Estimates, from a fitted model

Columns: ML-estimated atomic volume [Å³]; ML-estimated bulk modulus B [GPa]; ML-estimated thermal conductivity [W/m·K]
CeSiPd is 20.9 91 2.9
CuAuSm2O4 is 16.78 119 3.8
ordered Zn0.125Hg0.875S (P63mc, hexagonal) is 24.4 59 0.9
Ba4Ge3Br2 is 33.6 33.0 3.3
Tm4Ge2S3O7 is 14.56 121 2.3
NaFeH8As2O8 is 10.23 36.3 1.3
Ba3MgIrO6 is 15.33 109 1.9
CoEuO8W2 is 12.38 121 2.5
H15W3C3Cl4N3 is 11.31 19.6 2.1
CuRe2I is 19.76 63 14
K2H4Ni(N2O5)2 is 12.43 21.6 1.5
Ce2Al0.33CSn0.67 is 24.2 71 1.6
TmCoSi2O7 (P21/m) is 11.26 127 3.5
CsAlSe2 is 33.7 15.8 1.0
SrCu2P2O8 (I-42d, tetragonal) is 12.33 68 2.6
TiP4 is 15.97 98 6.2
K2IrN3Cl3O5 is 18.90 14.1 1.1
Fe2SnBr6Se is 28.3 16.5 1.0
CeZn2P2 is 20.4 76 3.2
RbMo3I7 is 36.8 13.2 0.73
La2Ge12Pt (P4/nbm, tetragonal) is 20.7 85 9
Ba0.37Sr1.63ZnWO6 is 12.78 137 2.2
CdAg2SnSe4 is 27.4 45.4 0.8
Ag2ZnO2 (P43212, tetragonal) is 13.92 99 1.5